Approximate values from a learned model

ML-r²SCAN+U shifted to the HSE06 gap run on CrCu2NiO4 in P-3m1, No. 164 finished: onset of direct absorption at 10 per μm = 2.6 eV